Y$_{2}$W$_{4}$Mg$_{3}$C$_{3}$ [C2/c, monoclinic] was studied in ML-DFT-r2SCAN, where its ρλ product along the least favorable axis equals 36.1 ×10⁻¹⁶ Ω m². Within ML-DFT-r2SCAN, Ti$_{3}$Pd$_{2}$Ag [Cmmm, orthorhombic] is found to have a ρλ product along the least favorable axis of 12.5 ×10⁻¹⁶ Ω m².